# Surrogate-model predictions for known or invented materials

crystal & space group & method & remark & result \\
\hline
amorphous SiO2–HfO2 dielectric stack incorporating a layer of Lu–Ca–O with cation fractions of 75% Lu and 25% Ca & - & ML-r2SCAN & a learned potential made the glass; this method failed a lab check; the HfO2 is largely crystalline & gate threshold voltage shift -0.420 V \\
B5Sb3O12 & R3 & ML-HSE06 & - & estimated bandgap 5.29 eV \\